Source of all values: a machine-learned model estimating the named method's output, not calculations or measurements. Some random noise has been added.

The estimated r2SCAN meta-GGA functional places the work of adhesion (energy per area to part the interface into relaxed surfaces, leaving the impurity where the energy is lower) for Pd(111) in contact with Mo2C(111) across an interface containing 2.0e14 atoms/cm² of manganese (remark: not checked against measurements) at 3.4 J m-2.
The estimated HSE06 hybrid DFT pairing energy (neutral defects, isolated defects minus complex) for interstitial N next to interstitial vanadium in h-BN (P63/mmc) is about 3.7 eV.
The entry for interstitial niobium placed at the Pt7Cu (relaxed from COD 9017665)-on-Si(110) interface (remark: an idealized interface) records the estimated r2SCAN meta-GGA interface segregation energy as about -2.3 eV.
The estimated r2SCAN+rVV10 prediction for the interfacial work of separation of an interface holding a sheet density of 1.2e15 hydrogen atoms per cm² between Al3Sc(111) and Zr-terminated ZrB2(0001) (remark: this method has passed no lab check, and failed one on pairs that react) is about 1.6 J m-2.
Estimated HSE06 hybrid DFT | a monovacancy with one P and three As substituted in its first shell in α-germanium (remark: all defects neutral) | total binding energy | 6.16 eV
Next is the complex formed by substitutional lithium and substitutional molybdenum in diamond-cubic Ge (Fd-3m, No. 227), where estimated HSE06 hybrid DFT puts the E<sub>b</sub> (> 0 is attractive) for neutral defects at about 1.64 eV.
Estimated r2SCAN meta-GGA puts the relaxed work of adhesion for the Pb(111)/MoSi2(001) interface with magnesium impurities at 2.9e14 cm⁻² (remark: not checked against measurements) at 0.7 J m-2.
With estimated HSE06 hybrid DFT, the binding energy (positive if they attract) (between neutral defects) for a H-on-O substitution neighboring vanadium in an interstitial position in anatase (titanium dioxide) is 1.7 eV.
Q: What is the estimated r2SCAN+rVV10 relaxed work of separation (cost per unit area of detaching the film, with the impurity on the more favourable face) for a film of TiN(001) on LaAlO3(11-20) with an amount of magnesium equivalent to 1/4 ML at the interface (remark: this method failed a lab check: a work of adhesion's change between two substrates)? A: 1.0 J m-2.
In the case of RhSn (relaxed from COD 1538742) on Si(111) with the tin-on-Si substitution at the interface (remark: an idealized interface), the segregation energy (energy change on moving the dopant from inside the semiconductor to its most stable interface site) from estimated r2SCAN meta-GGA is about -0.70 eV.
At the estimated HSE06 hybrid DFT level, the pair binding energy (neutral pair from neutral constituents, energy released on pairing) for a vacancy of Si next to C on Si's site in zinc-blende SiGe (F-43m, an ordered alloy) is about -0.2 eV.
Density functional theory with estimated HSE06 hybrid DFT puts the association energy (> 0 is attractive) for neutral defects for a Li–O defect pair (LiGe–OGe) in zinc-blende SiGe (an ordered alloy) at 2.4 eV.
Using estimated r2SCAN meta-GGA, we find that the interfacial segregation energy (energy at the preferred interface site, taking the semiconductor interior as zero) for Nb3Ir on Si(111) with tellurium occupying one Si site at the interface (remark: an idealized interface) is -1.85 eV.
The estimated HSE06 hybrid DFT value of the binding energy (neutral pair from neutral constituents, energy released on pairing) for the F-H pair (F_O–H_O) in cubic In2O3 is about 0.29 eV.
Modelling Ni on Ge's site next to interstitial N in diamond-cubic Ge (Fd-3m) with estimated HSE06 hybrid DFT, one finds that the binding energy of the complex for neutral pair from neutral constituents (energy cost of separating the pair) is about 1.8 eV.
Next is TiN(001) on TaN-terminated Ta2N(-12-11) with sulfur at 0.21 monolayer coverage where the two meet (remark: not checked against measurements), where estimated r2SCAN meta-GGA puts the relaxed adhesion energy (work per area to split the interface, minimized over which surface keeps the impurity) at 0.43 J m-2.
For nitrogen at an interstitial site at the junction of a-Ho2Si2O7 and Si(001) (remark: an idealized interface; a learned potential made the glass), the interfacial segregation energy expected from estimated r2SCAN meta-GGA is 0.4 eV.
